Machine-learned estimates follow: all values approximate what the named method would give, and none is a calculation or measurement. Some random noise has been added.

Checked the surrogate hybrid DFT (HSE06) E_bind (energy cost of separating the pair) for neutral defects for Y on Ge's site next to interstitial Mo in diamond-cubic Ge (Fd-3m) and got 2.3 eV.
We report the surrogate hybrid DFT (HSE06) incremental interstitial binding energy for a single chlorine interstitial bound to the Zn4V cluster in diamond cubic Si (Fd-3m) (remark: all defects neutral) as about 5.5 eV.
Here the incremental interstitial binding energy for an extra nickel atom between lattice sites attached to the vacancy-dopant cluster BiV in silicon-I (remark: all defects neutral) is given by surrogate hybrid DFT (HSE06) as 2.8 eV.
Here the binding energy (positive if they attract) (between neutral defects) for a hafnium–tantalum defect pair (Hf_i–Ta_i) in Ge is given by surrogate hybrid DFT (HSE06) as 1.74 eV.
The predicted complex binding energy for neutral defects (> 0 is attractive) for the Ca(Si)-Se(Ge) complex in zinc-blende Si0.5Ge0.5 (an ordered alloy), using surrogate hybrid DFT (HSE06), is 3.1 eV.
For a monovacancy with one Sn substituted in its first shell in germanium (Ge) after capturing the manganese interstitial (remark: all defects neutral), the interstitial-to-cluster binding energy at the surrogate hybrid DFT (HSE06) level of theory is about 3.31 eV.
Using surrogate hybrid DFT (HSE06), we find that the binding energy of the complex (energy released on pairing) for neutral pair from neutral constituents for Hf on Si's site next to interstitial Nb in diamond cubic Si (Fd-3m) is about 1.34 eV.
The short answer is that the surrogate hybrid DFT (HSE06) binding energy (positive if they attract) (between neutral defects) for a complex of Ba at a substitutional site and F at a substitutional site in diamond-cubic germanium is 3.2 eV.
In the case of the complex formed by La on a lattice site and Te on a lattice site (LaGe–TeGe) in diamond-cubic Ge (Fd-3m, cubic), the complex binding energy for neutral pair from neutral constituents (> 0 is attractive) from surrogate hybrid DFT (HSE06) is 1.93 eV.
Property: Eb (positive means attraction) for neutral defects; system: a nearest-neighbor Hf_i–Pt_i pair in zincblende SiGe (an ordered alloy); surrogate hybrid DFT (HSE06) value: 1.3 eV.
The surrogate hybrid DFT (HSE06) total binding energy for the dopant-decorated vacancy As2SV in Ge (remark: all defects neutral) is about 5.4 eV.
Surrogate hybrid DFT (HSE06) attachment energy (one extra neutral interstitial joining a neutral cluster, positive if bound) for interstitial nickel trapped by a cluster of one Se substituted next to a vacancy in diamond cubic Si (Fd-3m): 3.3 eV.
The short answer is that the surrogate hybrid DFT (HSE06) binding energy of the complex for neutral defects (positive = bound) for a Ni–Se defect pair (Ni_{i}–Se_{Ge}) in diamond-cubic germanium is 0.7 eV.
For Y on Ge's site next to interstitial Nb in zinc-blende SiGe (F-43m, an ordered alloy), surrogate hybrid DFT (HSE06) gives the pair binding energy (> 0 is attractive) for neutral defects as 1.9 eV.
According to surrogate hybrid DFT (HSE06), the complex binding energy (energy released on pairing) for neutral defects for a nearest-neighbor In_Si–Al_Si pair in diamond cubic silicon equals about 0.5 eV.
In the surrogate hybrid DFT (HSE06) description of a vacancy whose nearest neighbours include one N in diamond cubic Si (#227) after capturing the sulfur interstitial, the capture energy (drop in energy on adding one neutral interstitial to the neutral cluster) is 5.6 eV.
